Within ML-DFT (r2SCAN), Zr(CO3)2 [P31c] is found to have a high-frequency dielectric constant ε_∞ of 3.03.

Within ML-hybrid DFT (HSE06), SrSc2S4 [No. 87] is found to have a high-frequency dielectric constant ε_∞ of 5.63.

InAlCl4 [P212121] was studied in ML-hybrid DFT (HSE06), where its high-frequency dielectric constant ε_∞ equals 3.11.

Within ML-HSE06, on the structure from r2SCAN+U, Mg7Mn5Fe5Ge6O32 [No. 2] is found to have a high-frequency dielectric constant ε_∞ of 3.89.

Within ML-hybrid DFT (HSE06), Cs4Te3SeS2 [No. 2] is found to have a high-frequency dielectric constant ε_∞ of 5.31.

Within ML-DFT (r2SCAN), In2PbS4 [No. 12] is found to have a high-frequency dielectric constant ε_∞ (r2SCAN) of 8.6.

Within ML-DFT (r2SCAN), Zn3SiO5 [No. 129] is found to have a high-frequency dielectric constant ε_∞ (r2SCAN) of 3.45.

Y7ScBrCl7O8 [No. 22] was studied in ML-hybrid DFT (HSE06), where its high-frequency dielectric constant ε_∞ equals 3.43.

Within ML-hybrid DFT (HSE06), Ag2FeLaO4 [No. 164] is found to have a high-frequency dielectric constant ε_∞ of 4.97.

Within ML-r2SCAN and HSE06, GdYO2Cl2 [No. 2] is found to have a high-frequency dielectric constant ε_∞ of 3.50.

Within ML-r2SCAN+U and HSE06, KMnI3 [No. 221] is found to have a high-frequency dielectric constant ε_∞ of 4.01.

Mg2Cd2TeSe2S [No. 4] was studied in ML-DFT (r2SCAN), where its high-frequency dielectric constant ε_∞ equals 5.22.

Within ML-hybrid DFT (HSE06), Ca2SiPtO6 [No. 14] is found to have a high-frequency dielectric constant ε_∞ of 4.92.

K2TiTeO6 [No. 4] was studied in ML-DFT (r2SCAN), where its high-frequency dielectric constant ε_∞ equals 3.55.

Within ML-hybrid DFT (HSE06), ScWReO8 [No. 156] is found to have a high-frequency dielectric constant ε_∞ of 3.07.

Ca4Sn9Te13 [No. 87] was studied in ML-r2SCAN and r2SCAN+rVV10, where its high-frequency dielectric constant ε_∞ equals 20.2.